ML estimates for known or invented materials (not simulated directly).

an ML model of the study of a defect (r2SCAN, against HSE06's band edges) run on CuSiB6 in Cmce, Mo on Cu's site (remark: further charges may be stable) finished: E_form (mid-gap Fermi level, growth conditions favoring the defect) = 3.7 eV
ML-r2SCAN with HSE06 band edges run on Y7As3Se6 in No. 12, Se vacancy (V_Se), in the growth that favours it most (remark: further charges may be stable) finished: ΔHf (EF = E_VBM + Eg/2) = 0.5 eV